Approximate values from a learned model

| crystal | space group | method | r2SCAN gap with the coupling [eV] |
|---|---|---|---|
| orthorhombic Y5Ca3SI3O20 | Pban, #50 | ML-r²SCAN + SOC | 3.3 |
| orthorhombic ZrAcO2N | Pnma, #62 | ML-r²SCAN + SOC | 1.8 |
| tetragonal GaBiTl2O6 | I4/m, #87 | ML-r²SCAN + SOC | 0.9 |
| monoclinic Ba3Sc2H6P6O18 | P2_1/m, #11 | ML-r²SCAN + SOC | 5.5 |